Estimated by a model fitted to DFT

Within ML-predicted r2SCAN+rVV10, TlAlF4(001) with a MgS(100) overlayer is found to have a work of separation per unit area of 0.3 J/m².
Within ML-predicted r2SCAN+rVV10, Ti2GaN(0001) with a Pt(110) overlayer is found to have a work of separation per unit area of 6.2 J/m².
Within ML-predicted r2SCAN+rVV10, P3121 BeF2(01-11) on P-4m2 HgCdTe2(100) [zincblende (110)] is found to have a work of separation per unit area of 0.6 J/m².
Within ML-predicted r2SCAN+rVV10, Ag(111) with a HfSi(001) overlayer is found to have a work of separation per unit area of 2.3 J/m².
Na2S(110) with a ZrGe(110) overlayer was studied in ML-predicted r2SCAN+rVV10 (remark: this method failed a lab check: work of separation), where its work of separation per unit area equals 0.9 J/m².
Within ML-predicted r2SCAN+rVV10, ZrOS(100) with a CuS2(100) overlayer (remark: this method failed a lab check: work of separation) is found to have a work of separation per unit area of 1.1 J/m².
Within ML-predicted r2SCAN+rVV10, NdCd(110) with a Co2Si(100) overlayer is found to have a work of separation per unit area of 3.7 J/m².
CoSi2(110) with a tetragonal YSi2(103) overlayer was studied in ML-predicted r2SCAN+rVV10, where its work of separation per unit area equals 2.3 J/m².
Fe3Al(100) with an Au(111) overlayer was studied in ML-predicted r2SCAN+rVV10, where its work of separation per unit area equals 3.4 J/m².
Within ML-predicted r2SCAN+rVV10, SiTe2(10-10) with a V3Sb(110) overlayer is found to have a work of separation per unit area of 3.9 J/m².
Pt2Si(100) with a NiSi2(111) overlayer was studied in ML-predicted r2SCAN+rVV10, where its work of separation per unit area equals 2.7 J/m².
TiB2(0001) with a CoSi(111) overlayer was studied in ML-predicted r2SCAN+rVV10, where its work of separation per unit area equals 5.6 J/m².